Neural-network predictions for known or invented materials

formula & theory & remark & result \\
\hline
Al$_{0.1875}$Ga$_{0.8125}$P$_{0.6875}$Sb$_{0.3125}$/GaAs heterostructure on a (001) Si substrate & ML-HSE06 + spin-orbit coupling & this method failed a lab check & CBO (GaAs − Al$_{0.1875}$Ga$_{0.8125}$P$_{0.6875}$Sb$_{0.3125}$) -0.02 eV \\
Ga$_{0.5}$In$_{0.5}$P/In$_{0.6875}$Al$_{0.1875}$Ga$_{0.125}$Sb heterostructure on a (001) Ge substrate & ML-HSE06 + spin-orbit coupling & this method failed a lab check & CBO (In$_{0.6875}$Al$_{0.1875}$Ga$_{0.125}$Sb − In$_{0.5}$Ga$_{0.5}$P) -0.24 eV \\
Cd$_{0.6875}$Zn$_{0.3125}$Te/CdTe$_{0.625}$Se$_{0.375}$ heterostructure on a (001) GaSb substrate & ML-HSE06 + spin-orbit coupling & this method failed a lab check & CBO (CdSe$_{0.375}$Te$_{0.625}$ − Zn$_{0.3125}$Cd$_{0.6875}$Te) -0.53 eV \\
Al$_{0.25}$In$_{0.75}$P/In$_{0.25}$Ga$_{0.75}$As$_{0.25}$Sb$_{0.75}$ heterostructure on a (001) InAs$_{0.625}$Sb$_{0.375}$ substrate & ML-HSE06 + spin-orbit coupling & this method failed a lab check & CBO (In$_{0.25}$Ga$_{0.75}$As$_{0.25}$Sb$_{0.75}$ − In$_{0.75}$Al$_{0.25}$P) -0.14 eV \\